Estimated by a model fitted to DFT

[ML-predicted r2SCAN+rVV10] Fd-3m SrPd2(100) on C2/c NdB3O6(10-1) (remark: this method failed a lab check: work of separation): work of interfacial separation = 1.2 J/m²
[ML-predicted r2SCAN+rVV10] P-3m1 Ta2C (01-11) with a Pnma Co2Si (101) overlayer: work of interfacial separation = 4.8 J/m²